Surrogate-model predictions

Q: What does estimated HSE06 give for a Cr atom at an interstitial site next to interstitial O in wurtzite GaN (space group P63mc)?
A: The stabilization energy of the pair in Cr_i(+1) + O_i(0) → Cr_i–O_i(+1) is 1.2 eV.